Q: What does an ML model of the study of a defect (r2SCAN, against HSE06's band edges) give for interstitial H in Sr4Sn4O11 (space group P1) (remark: further charges may be stable)?
A: The defect formation energy E$_{f}$ (E$_{F}$ at midgap, most favorable chemical potentials) is 0.83 eV.